{"formula": "AgCdInBr6", "sg": "P312", "xc": "ML-r2SCAN+rVV10", "valence-band density-of-states effective mass [mₑ]": 6.4}
{"formula": "ScCrN2", "sg": "R-3m", "case": "temp. 300 K", "xc": "ML-DFT (r2SCAN)", "median heat-carrier MFP [nm]": 86}
{"formula": "CaMn2GeSi", "sg": "I4mm", "xc": "ML-DFT (r2SCAN)", "logarithmic derivative of the magnetic moment with respect to volume": 0.68}
{"formula": "Be5VB4W", "sg": "Fmm2", "xc": "ML-DFT (r2SCAN)", "plasmonic figure of merit −ε′/ε″ at 633 nm": 0.04}